# A fitted model's guesses for materials that may not exist (not calculations)

amorphous Y82Si18 oxynitride with 12% N; ML-r2SCAN with HSE06's shift (remark: a learned potential made the glass; this method failed a lab check); predicted Tauc gap 4.23 eV
amorphous Hf76La24 oxynitride with 41% N; ML-r2SCAN with HSE06's shift (remark: a learned potential made the glass; this method failed a lab check); predicted Tauc gap 3.37 eV
amorphous Ti64Y36 oxynitride with 58% N; ML-r2SCAN with HSE06's shift (remark: a learned potential made the glass; this method failed a lab check); predicted Tauc gap 2.99 eV
amorphous As56Y28In16 oxynitride with 22% N; ML-r2SCAN with HSE06's shift (remark: a learned potential made the glass; this method failed a lab check); predicted Tauc gap 3.59 eV
amorphous Si₀.₄₅Y₀.₃₁Pb₀.₂₄O₀.₉₄₁N₀.₄₄₃; ML-r2SCAN with HSE06's shift (remark: a learned potential made the glass; this method failed a lab check); predicted Tauc gap 3.53 eV
amorphous Al₄As₁₁Sb₄₇Se₃₈; ML-r2SCAN with HSE06's shift (remark: a learned potential made the glass; this method failed a lab check); predicted Tauc gap 0.70 eV
amorphous 77WO₃·23ZrO₂; ML-r2SCAN with HSE06's shift (remark: a learned potential made the glass; this method failed a lab check); predicted Tauc gap 4.11 eV
amorphous Ba₀.₅₅Al₀.₄₅O₀.₈₄₆N₀.₂₅₃; ML-r2SCAN with HSE06's shift (remark: a learned potential made the glass; this method failed a lab check); predicted Tauc gap 3.27 eV
amorphous Si₀.₃₈Al₀.₃₂Hf₀.₃O₀.₇₀₁N₀.₇₅₉; ML-r2SCAN with HSE06's shift (remark: a learned potential made the glass; this method failed a lab check); predicted Tauc gap 4.04 eV
amorphous Bi₀.₄₁Al₀.₃₁Sr₀.₂₁Zr₀.₀₇O₀.₆₈₅N₀.₄₉₆; ML-r2SCAN with HSE06's shift (remark: a learned potential made the glass; this method failed a lab check); predicted Tauc gap 2.71 eV
amorphous 44.7ZrO₂·17.6Ta₂O₅·29.4TiO₂·8.2GeO₂; ML-r2SCAN with HSE06's shift (remark: a learned potential made the glass; this method failed a lab check); predicted Tauc gap 4.43 eV
amorphous 61.1TiO₂·22.9Al₂O₃·16Nb₂O₅; ML-r2SCAN with HSE06's shift (remark: a learned potential made the glass; this method failed a lab check); predicted Tauc gap 4.15 eV
amorphous Si66Ca34 oxynitride with 50% N; ML-r2SCAN with HSE06's shift (remark: a learned potential made the glass; this method failed a lab check); predicted Tauc gap 4.99 eV
amorphous 62.1PbO·30.3Bi₂O₃·7.6Ta₂O₅; ML-r2SCAN with HSE06's shift (remark: a learned potential made the glass; this method failed a lab check); predicted Tauc gap 3.01 eV
amorphous Zn₂₈Sn₁₈Se₅₄; ML-r2SCAN with HSE06's shift (remark: a learned potential made the glass; this method failed a lab check); predicted Tauc gap 1.35 eV
amorphous Ti₀.₇₅B₀.₂₅O₀.₉₅₇N₀.₆₁₂; ML-r2SCAN with HSE06's shift (remark: a learned potential made the glass; this method failed a lab check); predicted Tauc gap 3.11 eV
amorphous Sb35Te39S26; ML-r2SCAN with HSE06's shift (remark: a learned potential made the glass; this method failed a lab check); predicted Tauc gap 0.86 eV
amorphous TaO₁.₁₇₃N₀.₈₈₅; ML-r2SCAN with HSE06's shift (remark: a learned potential made the glass; this method failed a lab check); predicted Tauc gap 3.24 eV
amorphous La22Zn7Se71; ML-r2SCAN with HSE06's shift (remark: a learned potential made the glass; this method failed a lab check); predicted Tauc gap 1.89 eV
amorphous 89.2HfO₂·8.2PbO·2.6Bi₂O₃; ML-r2SCAN with HSE06's shift (remark: a learned potential made the glass; this method failed a lab check); predicted Tauc gap 4.44 eV
amorphous Ag94S6 oxide; ML-r2SCAN with HSE06's shift (remark: a learned potential made the glass; this method failed a lab check); predicted Tauc gap 1.78 eV
amorphous 48.1PbO·44.9BaO·7Bi₂O₃; ML-r2SCAN with HSE06's shift (remark: a learned potential made the glass; this method failed a lab check); predicted Tauc gap 2.55 eV
amorphous La₀.₅₈B₀.₄₂O₀.₆₄₄N₀.₅₇₁; ML-r2SCAN with HSE06's shift (remark: a learned potential made the glass; this method failed a lab check); predicted Tauc gap 3.50 eV
amorphous Si64B32Ni4 oxide; ML-r2SCAN with HSE06's shift (remark: a learned potential made the glass; this method failed a lab check); predicted Tauc gap 6.74 eV